Approximate values from a learned model for materials that may not exist (not first-principles results):

When the (116) Gd₂HgS₄ surface in I4̄2d is calculated with ML-r2SCAN+rVV10, the surface formation energy is 0.77 J/m2.